{"formula": "CaIrPtGe2", "sg": "I-4m2", "xc": "ML-r2SCAN", "transverse sound velocity [km/s]": 2.4}
{"formula": "Cu₅GeSb₄", "sg": "I4/mmm", "xc": "ML-r2SCAN", "spectral width of the indefinite-permittivity range [eV]": 0.00}
{"formula": "Ga₄RuFe₂AlO₁₂", "sg": "P1", "xc": "ML-HSE06", "estimated band gap in the presence of spin-orbit coupling [eV]": 1.9}
{"formula": "Ca₅Mn₃Ni₃Sn₃Hg₃", "sg": "P4/mmm", "xc": "ML-PBEsol", "magnetic energy difference ΔE = E_other − E_FM (lowest-energy other order) [meV per magnetic atom]": -46}
{"formula": "Ti3GaN", "sg": "Cmcm", "xc": "ML-r2SCAN", "12 component of the elastic stiffness tensor in Voigt notation [GPa]": 115}
{"formula": "CaZn₃S₄", "sg": "P-43m", "xc": "ML-r2SCAN+rVV10 and r2SCAN", "(k_t²)_max [%]": 1.6}
{"formula": "LiMgF3", "sg": "Pm-3m", "xc": "ML-r2SCAN", "average phonon wavenumber [cm-1]": 316}
{"formula": "LaAg", "sg": "Fddd", "xc": "ML-r2SCAN", "phonon cut-off frequency ν_max [cm-1]": 128}
{"formula": "SrSiP₂", "sg": "I-42d", "xc": "ML-r2SCAN", "electron effective mass in the ab plane [mₑ]": 0.5}
{"formula": "Ir₃In₃Sn", "sg": "R-3m", "xc": "ML-r2SCAN", "plasmonic quality factor −ε_1/ε_2 at 633 nm": 0.2}
{"formula": "BaPb₂", "sg": "P6₃/mmc", "xc": "ML-r2SCAN", "reflectivity at 550 nm [%]": 57}
{"formula": "KMnCr2O8", "sg": "P-1", "xc": "ML-r2SCAN+U", "Debye temp. [K]": 350}
{"formula": "LiSr₃Y(PO₄)₃F", "sg": "P-3", "xc": "ML-r2SCAN", "effective mass of electrons along the crystallographic c axis [mₑ]": 0.6}
{"formula": "NaTbS₂", "sg": "R-3m", "case": "300 K", "xc": "ML-r2SCAN", "median phonon mean free path for heat conduction [nm]": 21}
{"formula": "Ag2Pd2MgS4", "sg": "I-42m", "xc": "ML-r2SCAN", "binding energy of the hole polaron [meV]": 14}
{"formula": "LiMg2In2Pt3", "sg": "Pmmm", "xc": "ML-r2SCAN", "solar absorptance of an opaque sample [%]": 28}